| Formula | Space group | System | Theory | Remark | Result |
|---|---|---|---|---|---|
| Ra2SrIn2As4 | P-1 | - | ML-r²SCAN+rVV10 | - | speed of sound (longitudinal) 3.28 km/s |
| Mg2Sc3Mn3V2 | Cm | - | ML-DFT (r2SCAN) | - | second-order elastic constant C44 44.4 GPa |
| Y4CuNiSb6Rh4W4 | Immm | - | ML-DFT (r2SCAN) | - | imaginary part of the interband dielectric function at 0.75 eV 25.5 |
| HgIn4P4Se | R3m | - | ML-r²SCAN+rVV10 and r²SCAN | - | intensity of the strongest infrared line 1474 km/mol |
| K3Na9Al4F24 | Cmce | - | ML-DFT (r2SCAN) | - | intensity of the strongest infrared line 912 km/mol |
| C12OF10 | P-1 | - | ML-r²SCAN+rVV10 shifted to the HSE06 gap | - | reciprocal dispersive power 10.0 |
| Na8Ca3ZnN | C2/m | - | ML-DFT (r2SCAN) | - | elastic anisotropy (universal index) 2.9 |
| BaLaMgMn | P-4m2 | - | ML-DFT (r2SCAN) | - | T_vis of a 10 nm film 34.1 % |
| neodymium scandate (NdScO3) | R-3 | - | ML-DFT (r2SCAN) | - | speed of sound (longitudinal) 6.45 km/s |
| Sr3Al9V7NiGe2 | Immm | - | ML-DFT (r2SCAN) | - | cohesive energy (E_coh) 4.13 eV/atom |
| Mg2SnS3 | P-3m1 | - | ML-DFT (r2SCAN) | - | effective mass of conduction electrons within the a–b plane 0.34 m0 |
| CaRhSn2 | Cmcm | - | ML-DFT (r2SCAN) | - | imaginary part of the interband dielectric function at 5 eV 7.79 |
| Cu4CdGe2S7 | Cc | Bi on Ge's site, in the growth that favours it most | ML-r²SCAN with HSE06 band edges | further charges may be stable | ΔEf(q = -1) with the Fermi energy at the VBM 2.40 eV |
| Ta3HgC2S2 | R-3m | - | ML-DFT (r2SCAN) | - | R at λ = 550 nm 40.8 % |
| V2OAu | P4/nmm | - | ML-DFT (r2SCAN) | - | density of states at the Fermi level with spin-orbit coupling 0.493 per eV per atom |
| Rb3PdPo | P63/m | - | ML-r²SCAN+rVV10 | - | R at λ = 550 nm 20.4 % |
| La2Pu2VAg2O6 | P21/m | - | ML-r²SCAN shifted to the HSE06 gap | - | RI (long-wavelength limit) 3.11 |
| Fr2BiP2 | Cm | - | ML-r²SCAN+rVV10 | - | estimated minimum vertical gap between the valence and conduction bands 0.90 eV |
| nickel metaphosphate (NiP2O6) | C2/c | - | ML-hybrid DFT (HSE06) | - | optical birefringence 0.027 |
| BaHf5N2O8 | C2/c | - | ML-DFT (r2SCAN) | - | Fröhlich polaron constant α of conduction electrons 3.62 |
| CaPtSeO6 | P312 | calculated at 300 K | ML-DFT (r2SCAN) | - | κph ∥ c 5.9 W/m·K |
| Gd6IrO12 | R-3 | - | ML-r²SCAN shifted to the HSE06 gap | - | absorption coefficient at 589 nm from direct transitions 0.1 per μm |
| boron subarsenide (B6As) | Pmna | - | ML-DFT (r2SCAN) | - | elastic anisotropy (universal index) 0.099 |
| Ni6LaF12 | R-3 | - | ML-DFT (r2SCAN) | - | second-order elastic constant C11 145 GPa |
| strontium disulfide (SrS2) | P-3m1 | (10-10) surface | ML-r²SCAN+rVV10 | - | mean of the two principal surface stresses (tension positive) 0.14 N/m |
| barium hydroxybromide (Ba(OH)Br) | Pnma | calculated at 300 K | ML-DFT (r2SCAN) | - | % of heat-carrying phonon scattering from 4ph processes 22.4 |
| Nb2TaSi2 | P4/mbm | - | ML-DFT (r2SCAN) | probably metallic, and in good metals electrons carry most of the heat | κ_min 1.24 W/m·K |
| SrYFe2 | P4/mmm | - | ML-DFT (r2SCAN) | - | estimated energy gap including spin-orbit interaction 0.00 eV |
| SrCa2Cu3Se6 | P4mm | - | ML-r²SCAN+rVV10 | - | T_vis of a 10 nm film 79.5 % |
| Na3(PF6)F2 | C222 | - | ML-r²SCAN+rVV10 shifted to the HSE06 gap | - | reciprocal dispersive power 113 |
| RbBiW2O8 | C2 | calculated at 300 K | ML-DFT (r2SCAN) | - | lattice thermal conductivity 1.33 W/m·K |
| copper dialuminide (211) contact to tellurium dioxide (110) | - | - | ML-r²SCAN+rVV10 with HSE06 band edges | this method failed a lab check | barrier height ΦBp 2.59 eV |